# Values estimated by a neural network for possibly hypothetical materials (not simulated directly)

[ML-r²SCAN] calcium cobalt nitride CaCo4N4 (space group #87): cohesive energy E_c = 4.61 eV per atom
[ML-r2SCAN+rVV10] AlAsSe4 (space group #129): predicted a_V (lowest direct gap) = 2.23 eV
[ML-r2SCAN+rVV10] B-terminated W2B(001)–Cr(110) interface (remark: this method failed a lab check): wetting angle θ = 59 °
[ML-r2SCAN shifted to the HSE06 gap] Pb2HgO2I2 (space group #12): refractive index in the long-wavelength limit = 2.47